A fitted model's guesses.

ML-r2SCAN meta-GGA gives HfRb2GeO5 (P-1) a mean electron effective mass of 0.47 m_e.
ML-HSE06 with spin-orbit coupling where it matters, over all directions predicts that K2Sr3Ca8As8 (potassium strontium calcium arsenide) (R-3) has a mean electron effective mass of 0.48 m_e.
ML-r²SCAN+rVV10 gives IrPCl2 (P3m1) a mean electron effective mass of 0.71 m_e.
ML-r²SCAN+rVV10 gives Ca2Ge3Cl2F12 (P1) a mean electron effective mass of 1.42 m_e.